Output of a DFT surrogate for real and hypothetical materials:

CsNaZr2Ti2O9 [P21/m], (001) surface
functional: an ML model of the study of adsorption in HSE06+D4 (starting from r²SCAN's structures)
adsorption energy of F by HSE06+D4: 2.1 eV

Nb3HoO6 [P6_322]
functional: ML-r2SCAN
remark: 4f levels left out
estimated band gap: 1.6 eV

Ti2Pd3/AlN(0001) stack
functional: ML-r²SCAN with HSE06 band edges
remark: this method failed a lab check
electron barrier: 2.9 eV

Co4Zn5Ge(100) slab [C2/m]
functional: ML-RPBE
adsorption energy of Cl by RPBE: -1.0 eV